Estimated by a model fitted to DFT

We ran ML-HSE on As on Al's site next to Mg on Al's site in alpha-Al2O3 (R-3c) and found that its binding energy (positive if bound) for (As_Al–Mg_Al)′ from As_Al^{×} + Mg_Al′ is 0.1 eV.

When the (O_i–S_C) defect complex in zinc blende silicon carbide is calculated with ML-estimated HSE, the binding energy (positive if bound) for EF at midgap is -0.17 eV.

When Ge on Si's site next to Na on Si's site in beta-Si3N4 (P63/m) is calculated with ML-estimated HSE, the binding energy (positive if bound) for (Ge_Si–Na_Si)′′′ from Ge_Si^{×} + Na_Si′′′ is -0.04 eV.

We ran ML-predicted HSE on the (Cr_i–Se_O) defect complex in baddeleyite-type hafnia and found that its binding energy (positive if bound) for (Se_O–Cr_i)^{•••} from Se_O^{×} + Cr_i^{•••} is 0.44 eV.

We ran ML-predicted HSE on the (Zn_i–O_i) defect complex in zincite (zinc(II) oxide) and found that its binding energy (positive if bound) for neutral defects is 0.38 eV.

We ran surrogate HSE on the (Li_i–V_Zn) defect complex in zinc blende ZnTe and found that its binding energy (positive if bound) for EF at the CBM is 1.01 eV.

We ran surrogate HSE on interstitial vanadium next to substitutional arsenic in diamond cubic silicon and found that its binding energy (positive if bound) for (As_Si–vanadium_i)^{×} from As_Si^{•} + vanadium_i^{×} + e⁻ is 0.49 eV.

We ran ML-estimated HSE on the (Li_i–Li_i) defect complex in germanium-I and found that its binding energy (positive if bound) for (Li_i–Li_i)^{••} from Li_i^{•} + Li_i^{•} is -0.24 eV.

We ran ML-predicted HSE on the (F_i–C_i) defect complex in wurtzite gallium(III) nitride (P63mc) and found that its binding energy (positive if bound) for EF at midgap is 1.81 eV.

We ran estimated HSE on the (Y_Si–Y_Si) defect complex in low quartz (silicon dioxide) and found that its binding energy (positive if bound) for (Y_Si–Y_Si)^{•} from Y_Si^{×} + Y_Si^{•} is 1.78 eV.

When Ba on Zr's site next to Sr on Zr's site in monoclinic ZrO2 (P21/c) is calculated with ML-estimated HSE, the binding energy (positive if bound) for EF at midgap is -0.33 eV.

When the (Zn_C–Sn_C) defect complex in carbon (C) (Fd-3m) is calculated with ML-predicted HSE, the binding energy (positive if bound) for neutral defects is 3.9 eV.

When the (Mn_i–H_i) defect complex in 2H-aluminum nitride is calculated with ML-estimated HSE, the binding energy (positive if bound) for (H_i–Mn_i)^{••••} from H_i^{•} + Mn_i^{•••} is -1.23 eV.

When the (Mn_i–Mg_B) defect complex in zinc blende boron arsenide is calculated with ML-predicted HSE, the binding energy (positive if bound) for (Mg_B–Mn_i)^{×} from Mg_B′ + Mn_i^{•} is 0.89 eV.

We ran ML-HSE on the (Ca_Zr–Be_Zr) defect complex in ordered Hf0.5Zr0.5O2 (Pc) (an ordered alloy) and found that its binding energy (positive if bound) for neutral defects is 1.7 eV.

We ran ML-estimated HSE on C on Ga's site next to interstitial Ga in zinc-blende GaAs (F-43m) and found that its binding energy (positive if bound) for EF at the CBM is 2.42 eV.

When P on S's site next to interstitial Li in 2H-MoS2 (P63/mmc) is calculated with ML-estimated HSE, the binding energy (positive if bound) for EF at the CBM is 0.58 eV.

We ran ML-estimated HSE on the (Ca_Si–C_N) defect complex in sinoite (disilicon dinitride oxide) and found that its binding energy (positive if bound) for (C_N–Ca_Si)^{•} from C_N^{×} + Ca_Si^{•} is 1.49 eV.

We ran ML-HSE on the (F_i–Be_Zn) defect complex in IGZO (InGaZnO4) (P2/m) (an ordered alloy) and found that its binding energy (positive if bound) for neutral defects is 0.55 eV.

When the (Ta_In–Sn_In) defect complex in bixbyite indium(III) oxide is calculated with surrogate HSE, the binding energy (positive if bound) for EF at midgap is -0.63 eV.

We ran surrogate HSE on the (In_B–As_B) defect complex in hexagonal boron nitride and found that its binding energy (positive if bound) for (As_B–In_B)^{••} from As_B^{••} + In_B^{×} is 0.22 eV.

When the (V_Ga–Ag_Ga) defect complex in zinc blende gallium(III) phosphide is calculated with ML-HSE, the binding energy (positive if bound) for (Ag_Ga–V_Ga)^{×} from Ag_Ga^{×} + V_Ga^{×} is 1.26 eV.

When the (Ti_Mg–Nb_Mg) defect complex in rock salt magnesia is calculated with estimated HSE, the binding energy (positive if bound) for EF at midgap is -0.61 eV.

We ran surrogate HSE on the (Ni_Sn–C_O) defect complex in rutile stannic oxide (P42/mnm) and found that its binding energy (positive if bound) for EF at the CBM is 2.22 eV.